# Properties predicted by machine learning

formula & symmetry & functional & result \\
\hline
Sc₂P (101̄0) surface & P6₃mc & ML-DFT (r2SCAN) & surface energy 1.26 J/m2 \\
YMgPt₂ & P4/mmm & ML-DFT (r2SCAN) & formation energy -1.06 eV/atom \\